Estimates, from a fitted model

Columns: ML-estimated highest phonon frequency [cm⁻¹]; ML-estimated incompressibility [GPa]; ML-estimated total thermal conductivity [W/(m K)]; ML-estimated formation enthalpy [eV atom⁻¹]; ML-estimated atomic volume [Å³]
KO<sub>6</sub>: 1400, 13, 1.28, -0.39, 15.5
CuH<sub>4</sub>Pb<sub>2</sub>(IO<sub>2</sub>)<sub>2</sub>: 2900, 26, 1.08, -0.97, 17.3
Eu2Ga2Si2SnH6: 1400, 37, 2.06, -0.38, 15.8
CuH<sub>4</sub>I<sub>3</sub>N: 2300, 14, 1.25, -0.33, 20
CrH<sub>15</sub>C<sub>6</sub>I<sub>3</sub>P<sub>3</sub>: 2900, 11, 2.27, -0.05, 14.3
Ti0.84Hf0.16H2: 1500, 130, 17.3, -0.48, 7.6
Tl<sub>3</sub>SbTe<sub>3</sub>: 160, 18, 0.343, -0.24, 33
Fddd Ga1.9Ta0.1Co: 310, 140, 14.7, -0.27, 13.9
BaTa<sub>10</sub>Si<sub>7</sub>: 450, 180, 11.8, -0.50, 16.9
S<sub>4</sub>Nb<sub>2</sub>O<sub>9</sub>: 1000, 26, 3.12, -1.78, 15.3
K<sub>2</sub>NiI<sub>4</sub>: 230, 11, 0.72, -1.04, 39
FeIr<sub>2</sub>O<sub>4</sub>: 640, 200, 8.5, -1.01, 11.4
SrGaGeH: 1100, 50, 4.12, -0.48, 19.6
Ba<sub>14</sub>CuBr<sub>18</sub>Cl<sub>2</sub>O<sub>5</sub>: 370, 29, 0.80, -2.63, 31
NbAgOF<sub>4</sub>: 940, 35, 0.61, -2.59, 13.8
P4/nmm Dy<sub>0.01</sub>Lu<sub>0.99</sub>CuGe: 230, 100, 9.8, -0.64, 17.8